Surrogate-model predictions

* orthorhombic RuB2(110) on top of AlB2-type YbSi2(10-11): surrogate r2SCAN+rVV10 separation work 2.52 J m⁻²